crystal; theory; remark; mass density ρ_m [g/cm3]
a-Co-B-Hf (19 at.% B and 8 at.% Hf, balance Co); ML-r2SCAN; a learned potential made the glass; 9.37